Surrogate-model predictions

## ZrO2, +1 state of interstitial Ni atoms, monoclinic
ML-predicted HSE06 results
migration enthalpy: 2.43 eV

## α-Al2O3, single Br atom replacing O immediately neighbouring Zn at a site normally held by Al
estimated HSE06 results
binding energy (positive if they attract) (Br_O(+1) + Zn_Al(0) → Br_O–Zn_Al(+1)): 1.04 eV

## monoclinic HfO2, Na-on-Hf substitution directly beside the W_Hf substitutional defect
ML-estimated HSE06 results
remark: shallow levels aren't counted
location of ε(+2/+1) above the valence band edge: 0.44 eV

## wurtzite GaN, 1NN complex of S occupying one N site with Ba at a site normally held by Ga
surrogate HSE06 results
remark: shallow levels aren't counted
+1/0 thermodynamic level (from VBM): 0.73 eV